Surrogate-model predictions

zircon (ZrSiO₄), nearest-neighbor Ge_Zr–Sr_Si pair by surrogate hybrid DFT (HSE06) => binding energy of the complex ((Ge_Zr–Sr_Si)⁰ formed from Ge_Zr⁰ + Sr_Si⁰, > 0 is attractive) 1.34 eV
hexagonal BN, nearest-neighbor In_B–Ti_B pair by estimated hybrid DFT (HSE06) => binding energy of the complex ((In_B–Ti_B)²⁻ formed from In_B⁻ + Ti_B⁻, > 0 is attractive) 0.67 eV
beta-Si₃N₄, nearest-neighbor Cᵢ–Liᵢ pair by ML-predicted hybrid DFT (HSE06) => binding energy of the complex (EF at the CBM, > 0 is attractive) 0.75 eV
monoclinic ZrO₂ (space group No. 14), nearest-neighbor As_O–Si_Zr pair by ML-estimated hybrid DFT (HSE06) => binding energy of the complex ((As_O–Si_Zr)⁻ formed from As_O⁻ + Si_Zr⁰, > 0 is attractive) 1.57 eV
m-HfO₂, nearest-neighbor Re_Hf–Ta_Hf pair by ML-hybrid DFT (HSE06) => binding energy of the complex ((Re_Hf–Ta_Hf)⁺ formed from Re_Hf⁰ + Ta_Hf⁺, > 0 is attractive) 0.07 eV
4H-SiC, nearest-neighbor O_C–Se_Si pair by ML-hybrid DFT (HSE06) => binding energy of the complex ((O_C–Se_Si)⁺ formed from O_C⁺ + Se_Si⁰, > 0 is attractive) 2.37 eV
CuAu-I ordered In₀.₅Ga₀.₅As (space group No. 115), nearest-neighbor Naᵢ–Oᵢ pair, an ordered alloy by surrogate hybrid DFT (HSE06) => binding energy of the complex (EF at the VBM, > 0 is attractive) 0.26 eV
sapphire (Al₂O₃), nearest-neighbor V_Al–Feᵢ pair by ML-estimated hybrid DFT (HSE06) => binding energy of the complex ((V_Al–Feᵢ)³⁺ formed from V_Al⁰ + Feᵢ³⁺, > 0 is attractive) 3.08 eV
beta-Ga₂O₃ (space group No. 12), nearest-neighbor C_Ga–Ca_Ga pair by ML-estimated hybrid DFT (HSE06) => binding energy of the complex ((C_Ga–Ca_Ga)⁺ formed from C_Ga⁺ + Ca_Ga⁰, > 0 is attractive) 1.22 eV
tetragonal SnO, nearest-neighbor Sr_Sn–Zr_Sn pair by surrogate hybrid DFT (HSE06) => binding energy of the complex ((Sr_Sn–Zr_Sn)⁰ formed from Sr_Sn⁰ + Zr_Sn⁰, > 0 is attractive) -0.01 eV
InGaZnO₄ (space group No. 10), nearest-neighbor Sc_Zn–Sc_Zn pair, an ordered alloy by ML-predicted hybrid DFT (HSE06) => binding energy of the complex (neutral pair from neutral constituents, > 0 is attractive) -0.19 eV
ZnO, nearest-neighbor Mn_Zn–Cuᵢ pair by estimated hybrid DFT (HSE06) (remark: shallow levels aren't counted) => (2+/3+) triple donor level below the conduction band 2.52 eV
rhombohedral YOF, interstitial Si diffusion, 2- charge state by ML-estimated hybrid DFT (HSE06) => migration barrier 1.65 eV
AlAs, nearest-neighbor F_As–Sr_Al pair by ML-predicted hybrid DFT (HSE06) (remark: shallow levels aren't counted) => (−/0) acceptor level above the valence band 1.31 eV
HfSiO₄ (space group No. 141), nearest-neighbor La_Hf–Re_Hf pair by ML-estimated hybrid DFT (HSE06) => binding energy of the complex ((La_Hf–Re_Hf)⁻ formed from La_Hf⁻ + Re_Hf⁰, > 0 is attractive) 0.15 eV
GaN, nearest-neighbor Ge_Ga–Y_Ga pair by estimated hybrid DFT (HSE06) => binding energy of the complex (EF at the VBM, > 0 is attractive) 0.06 eV
quartz (SiO₂) (space group No. 154), nearest-neighbor Nᵢ–Naᵢ pair by ML-hybrid DFT (HSE06) => binding energy of the complex (EF at the VBM, > 0 is attractive) -1.6 eV
diamond cubic Si (space group Fd-3m), interstitial Cr next to interstitial Cr by ML-hybrid DFT (HSE06) => binding energy of the complex ((Crᵢ–Crᵢ)²⁺ formed from Crᵢ⁺ + Crᵢ⁺, > 0 is attractive) 0.21 eV
rhombohedral LaAlO₃, interstitial vanadium diffusion, 5+ charge state by surrogate DFT (r2SCAN) => migration barrier 2.66 eV
InP, interstitial S diffusion, 2- charge state by ML-predicted DFT (r2SCAN) => migration barrier 1.14 eV
cubic Y₂O₃ (space group No. 206), nearest-neighbor Cu_Y–La_Y pair by ML-predicted hybrid DFT (HSE06) => binding energy of the complex (neutral pair from neutral constituents, > 0 is attractive) 0.46 eV
hexagonal La₂O₃ (space group No. 164), nearest-neighbor As_La–Na_La pair by ML-hybrid DFT (HSE06) (remark: shallow levels aren't counted) => (0/2+) transition level above the valence band 1.04 eV
MgO, nearest-neighbor As_O–Hᵢ pair by estimated hybrid DFT (HSE06) => binding energy of the complex ((As_O–Hᵢ)³⁺ formed from As_O²⁺ + Hᵢ⁺, > 0 is attractive) -0.3 eV
zinc-blende GaAs (space group F-43m), Ti on Ga's site next to a vacancy of As by ML-hybrid DFT (HSE06) => binding energy of the complex (EF at the VBM, > 0 is attractive) 0 eV